Estimates for ideal, clean interfaces

crystal & method & remark & ideal work of separation [J/m2] \\
\hline
CuCl(110)/NaCl(110) & ML-predicted r²SCAN+rVV10 & - & 0.56 \\
NiS(11$\bar{2}$0)/PtGe(001) & ML-predicted r²SCAN+rVV10 & - & 1.51 \\
Fm-3m Co2MnGe(111) on I-42d SiO2(001) & ML-predicted r²SCAN+rVV10 & this method failed a lab check: work of separation & 2.15 \\
Ru$_7$B$_3$(0001)/Ag(111) & ML-predicted r²SCAN+rVV10 & - & 3.01 \\
Pt$_2$Si$_3$(0001)/SmRh(111) & ML-predicted r²SCAN+rVV10 & - & 3.7 \\
P-3m1 PtTe2(0001) on Pbcn Mo2C(101) & ML-predicted r²SCAN+rVV10 & - & 2.12 \\
Zn(0001)/CuBS$_2$(110) & ML-predicted r²SCAN+rVV10 & this method failed a lab check: work of separation & 0.43 \\
interface between Al$_3$Sc(111) and LaScO$_3$(001) & ML-predicted r²SCAN+rVV10 & this method failed a lab check: a work of adhesion's change between two substrates & 1.37 \\
TiIr$_3$(110)/ZrSi(010) & ML-predicted r²SCAN+rVV10 & - & 4.75 \\
PtCoO$_2$(01$\bar{1}$2)/Ag$_3$PS$_4$(010) & ML-predicted r²SCAN+rVV10 & this method failed a lab check: work of separation & 0.87 \\
Mo$_2$N(001)/TaB(001) & ML-predicted r²SCAN+rVV10 & - & 4.4 \\
interface between CuZn(110) and B-terminated AlB$_2$(0001) & ML-predicted r²SCAN+rVV10 & this method has passed no lab check, and failed one on pairs that react & 2.82 \\
L12 NbIr₃ (111)/hexagonal BaNiO₃ (10-10) interface & ML-predicted r²SCAN+rVV10 & this method failed a lab check: work of separation & 1.75 \\
Hf$_2$Si(211)/Nd$_2$O$_2$Se(0001) & ML-predicted r²SCAN+rVV10 & this method failed a lab check: work of separation & 1.8 \\
Pm-3m NdB6(111) on P6/mmm AlB2(0001) & ML-predicted r²SCAN+rVV10 & - & 2.43 \\
Sc$_2$S$_3$(001)/Cu$_3$TaTe$_4$(110) & ML-predicted r²SCAN+rVV10 & - & 0.53 \\
Ti$_3$AlC$_2$(0001)/CoSi(100) & ML-predicted r²SCAN+rVV10 & - & 4.52 \\
HoTl(110)/Ni$_3$N(10$\bar{1}$1) & ML-predicted r²SCAN+rVV10 & - & 3.6 \\
NbRu(110)/Y$_2$SiO$_5$(20$\bar{1}$) & ML-predicted r²SCAN+rVV10 & this method failed a lab check: work of separation & 2.04 \\
CrN(100)/TaBO$_4$(100) & ML-predicted r²SCAN+rVV10 & - & 1.69 \\
Ti(10$\bar{1}$1)/Ni$_2$In$_3$(10$\bar{1}$0) & ML-predicted r²SCAN+rVV10 & - & 3.87 \\
I41md NbAs(103) on Pnma ZrGe(001) & ML-predicted r²SCAN+rVV10 & - & 1.93 \\
LiF(100)/BaTe(100) & ML-predicted r²SCAN+rVV10 & - & 0.28 \\
Ag(100)/Ca(110) & ML-predicted r²SCAN+rVV10 & - & 1.58 \\
Ir(100)/Na$_3$AgO$_2$(110) & ML-predicted r²SCAN+rVV10 & this method failed a lab check: work of separation & 1.63 \\
Ti$_6$Ge$_5$(011)/TiSi(001) & ML-predicted r²SCAN+rVV10 & - & 2.96 \\
interface between Ba(110) and YAlO$_3$(001) & ML-predicted r²SCAN+rVV10 & this method failed a lab check: a work of adhesion's change between two substrates & 0.9 \\
LaSeF(10$\bar{1}$2)/LiI(111) & ML-predicted r²SCAN+rVV10 & - & 0.84 \\
TiSi$_2$(021) [Cmcm]/MoSi$_2$(001) & ML-predicted r²SCAN+rVV10 & - & 2.51 \\
Al(111)/TaB(010) & ML-predicted r²SCAN+rVV10 & - & 4.03 \\
Pd(111) on TaN-ended Ta2N(11−21) (ε-Fe2N structure) & ML-predicted r²SCAN+rVV10 & this method has passed no lab check, and failed one on pairs that react & 4.6 \\
Pmmn Cu3Sn(100) on Im-3m Nb(100) & ML-predicted r²SCAN+rVV10 & - & 3.24 \\